Estimated by a model fitted to DFT

Calculations on a defect pair of Be replacing Al and a missing O atom in α-Al2O3 with ML-predicted HSE06 (remark: shallow levels aren't counted) yield an E(-1/0) - E_VBM of 5 eV.